- monoclinic CsTi2Br7 in P2/c: ML-r2SCAN+U+rVV10 bulk-to-shear modulus ratio 1.77